# Output of a DFT surrogate (not first-principles results)

ML-r2SCAN+rVV10 run on monolayer BiOBr on TiC(100) finished: unrelaxed W_sep = 0.33 J/m²
ML-r2SCAN+rVV10 run on monoclinic C16H16PdO10S (space group C2) finished: CBM effective mass = 10.9 m_0
ML-DFT-r2SCAN run on orthorhombic KBaSbUO7 (space group Imma), temperature: 300 finished: mean κ_lat at room temperature with no phonon–isotope scattering (r2SCAN phonon BTE) = 1.92 W m-1 K-1
ML-DFT-r2SCAN run on AlPtSi (space group Pnma), (101) surface finished: E_surf = 1.24 J/m²
an ML model of a dielectric-dependent hybrid+SOC run on junction between NaTa0.25Sb0.75O3 and KTa0.5Sb0.5O3, strained to KNbO3 (001) (remark: this method failed a lab check) finished: conduction band offset (second layer relative to the first layer) = 1.32 eV
ML-DFT-r2SCAN run on cubic Mn5Al6Co9Si12O48 (space group Ia-3d), (100)-oriented surface finished: ionisation energy = 5.09 eV
ML-r2SCAN+D3 run on amorphous Ge41Se59 (remark: a learned potential made the glass) finished: estimated Eg (without band tails) = 1.62 eV
ML-r2SCAN with hybrid band edges run on amorphous Ti0.6Y0.4O1.31N0.33 on 4H-SiC (remark: a learned potential made the glass; this method failed a lab check) finished: conduction band offset (insulator relative to the semiconductor) = -0.60 eV
ML-r2SCAN+rVV10 with HSE06 band edges run on Zn2Cd6Te7Se (space group P-6), Te vacancy, in the growth that favours it most (remark: further charges may be stable) finished: defect formation energy with EF halfway between the VBM and CBM = 1.75 eV
an ML model of a dielectric-dependent hybrid+SOC run on junction between La0.5Bi0.5ScO3 and Ba0.5Sr0.5Hf0.25Sn0.75O3, strained to BiSc0.75Lu0.25O3 (001) (remark: this method failed a lab check) finished: conduction band offset (second layer relative to the first layer) = -0.27 eV
ML-r2SCANh run on triclinic LiCu15Al16Te16S16 (space group P1) finished: formation energy = -0.74 eV per atom
ML-r2SCAN+U run on Cs2VBr2Cl2F2 (space group P1) finished: CBM effective mass = 17.1 m_0
ML-DFT-r2SCAN run on BaGe2Pd3Rh3 (space group P-4m2) finished: formation energy = -0.47 eV per atom
ML-DFT-HSE06 run on orthorhombic Ba2CaBi2 (space group Cmc21), substitutional lanthanum impurity at the barium site (remark: further charges may be stable) finished: transition level ε(0/1+) measured from the VBM = 1.39 eV
ML-DFT-r2SCAN run on orthorhombic Ba3In2N4 (space group Pnna) finished: high-frequency dielectric constant ε∞ = 6.98
ML-r2SCAN with HSE06 band edges run on orthorhombic Sr2GeO3 (space group Pbcn), interstitial oxygen, at the defect's most favorable μ limit (remark: further charges may be stable) finished: defect formation energy with EF halfway between the VBM and CBM = 1.14 eV
ML-DFT-r2SCAN run on Nb3Ir in contact with amorphous ZrO2, with 4.5 interfacial O atoms per nm² (remark: a learned potential made the glass; this method failed a lab check) finished: metal gate effective work function = 4.03 eV
ML-r2SCAN+U run on triclinic Ni7Co2O10 (space group P-1), (1-10)-oriented surface finished: ionisation energy = 5.07 eV
ML-r2SCAN+rVV10 run on amorphous Ge36Sn12S28Te24 (remark: a learned potential made the glass) finished: ρ = 4.82 g/cm^3
ML-DFT-r2SCAN run on Ta5Cd2Ru4 (space group P-3m1), neutral Cd vacancy, Cd-rich finished: energy of formation = 0.98 eV
ML-DFT-HSE06 run on amorphous Si93La7 oxide (remark: a learned potential made the glass) finished: estimated band gap including tail states = 6.16 eV
ML-r2SCAN+rVV10 run on orthorhombic BiTe2AsS (space group Ibam), pair of As_Te and Te_As antisite defects, charge: 0 finished: site-exchange energy for two neighboring atoms = 0.34 eV
ML-DFT-r2SCAN run on hexagonal YHf2N3 (space group P63/mmc), (10-10)-oriented surface finished: workfunction = 2.73 eV
ML-HSE06+SOC run on CdSe/InAs0.75Sb0.25 on ZnTe(001) (remark: this method failed a lab check) finished: conduction band offset (second layer relative to the first layer) = -0.21 eV